Surrogate-model predictions

CdSe(100) [F-43m] with a TaRu(101) [P4/mmm] overlayer
functional: ML-r2SCAN+rVV10
remark: this method failed a lab check: work of separation
work of separation: 2.17 J/m²

SnSe(100) [Pnma] with a CdCN2(01-12) [R-3m] overlayer
functional: ML-r2SCAN+rVV10
work of separation: 0.42 J/m²

P-6m2 MoP(10-11) on Cmce LaOS(110)
functional: ML-r2SCAN+rVV10
remark: this method failed a lab check: work of separation
work of separation: 1.45 J/m²

BaWO4(101) [I41/a] with a PdSi(011) [Pnma] overlayer
functional: ML-r2SCAN+rVV10
remark: this method failed a lab check: work of separation
work of separation: 0.76 J/m²

MoSi2(001) [I4/mmm] with a CoAl(100) [Pm-3m] overlayer
functional: ML-r2SCAN+rVV10
work of separation: 5.69 J/m²

BaAg5(10-10) [P6/mmm] with a Tm(10-10) [P63/mmc] overlayer
functional: ML-r2SCAN+rVV10
work of separation: 2.28 J/m²

AlInN2(100) [Pmc21] [wurtzite (11-20)] with a FeAs2(010) [Pnnm] overlayer
functional: ML-r2SCAN+rVV10
work of separation: 1.58 J/m²

HfO2(001) [P42/nmc] with an Y2BiO2(001) [I4/mmm] overlayer
functional: ML-r2SCAN+rVV10
remark: this method failed a lab check: work of separation
work of separation: 1.79 J/m²

ScRh3(110) [Pm-3m] with a TaRu(101) [P4/mmm] overlayer
functional: ML-r2SCAN+rVV10
work of separation: 5.04 J/m²

Os(0001)/Si-terminated V3Si(111)
functional: ML-r2SCAN+rVV10
remark: this method has passed no lab check, and failed one on pairs that react
work of separation: 4.77 J/m²

GaN(110) [F-43m] with a Ni3P(101) [I-4] overlayer
functional: ML-r2SCAN+rVV10
remark: this method failed a lab check: work of separation
work of separation: 1.94 J/m²

TiSi(001) [Pnma] with a Pd(110) [Fm-3m] overlayer
functional: ML-r2SCAN+rVV10
work of separation: 3.96 J/m²

P-4m2 Ga2AsP(100) [zincblende (110)] on P42/mnm NiF2(100)
functional: ML-r2SCAN+rVV10
work of separation: 0.37 J/m²

Ir3Si(001) [I4/mcm] with a TiRe(111) [Pm-3m] overlayer
functional: ML-r2SCAN+rVV10
work of separation: 5.75 J/m²

P63/mmc GaS(0001) on Pm-3m Na3OCl(100)
functional: ML-r2SCAN+rVV10
work of separation: 0.36 J/m²

Cmcm Y3Ge4(001) on Fm-3m Th(111)
functional: ML-r2SCAN+rVV10
work of separation: 2.06 J/m²

InPO4(112) [Cmcm] with a C(0001) [P63/mmc] overlayer
functional: ML-r2SCAN+rVV10
remark: this method failed a lab check: work of separation
work of separation: 0.28 J/m²

Li(100) [Im-3m] with a CoPt(101) [P4/mmm] overlayer
functional: ML-r2SCAN+rVV10
work of separation: 2.63 J/m²

TlSe(211) [I4/mcm] with a Ba2ZrO4(001) [I4/mmm] overlayer
functional: ML-r2SCAN+rVV10
work of separation: 0.48 J/m²

RbDyS2(0001) [R-3m] with a Cu(111) [Fm-3m] overlayer
functional: ML-r2SCAN+rVV10
remark: this method failed a lab check: work of separation
work of separation: 0.33 J/m²

P63/mmc Pt2Si3(0001) on F-43m BAs(111)A
functional: ML-r2SCAN+rVV10
remark: this method failed a lab check: work of separation
work of separation: 2.56 J/m²

ScRh3(100) [Pm-3m] with a Ti(0001) [P63/mmc] overlayer
functional: ML-r2SCAN+rVV10
work of separation: 6.41 J/m²

HfSi(001) [Pnma] with a Nb3Pt(110) [Pm-3n] overlayer
functional: ML-r2SCAN+rVV10
work of separation: 3.61 J/m²

SrMg2As2(0001) [P-3m1] with an AlP(111)A [F-43m] overlayer
functional: ML-r2SCAN+rVV10
work of separation: 1.17 J/m²

Ni3Sn4(001) [C2/m] with a PtGe2(010) [Pnnm] overlayer
functional: ML-r2SCAN+rVV10
work of separation: 1.88 J/m²

VTc(111) [Pm-3m] with a Pa(110) [I4/mmm] overlayer
functional: ML-r2SCAN+rVV10
work of separation: 5 J/m²

La(111) [Fm-3m] with a CuAl2(101) [I4/mcm] overlayer
functional: ML-r2SCAN+rVV10
work of separation: 2.5 J/m²

HoTl(111) [Pm-3m] with an In(101) [I4/mmm] overlayer
functional: ML-r2SCAN+rVV10
work of separation: 1.76 J/m²

SrMg2Sb2(0001) [P-3m1] with a MgB9N(0001) [R-3m] overlayer
functional: ML-r2SCAN+rVV10
work of separation: 0.94 J/m²

Co2MnAl(100) [Fm-3m] with a ZrRu(111) [Pm-3m] overlayer
functional: ML-r2SCAN+rVV10
work of separation: 4.4 J/m²

Rh2O3(100) [Pbcn] with a La4Ti3O12(10-14) [R-3] overlayer
functional: ML-r2SCAN+rVV10
work of separation: 1.75 J/m²

NbTe4(110) [P4/mcc] with a MoGe2(001) [Pnma] overlayer
functional: ML-r2SCAN+rVV10
work of separation: 1.47 J/m²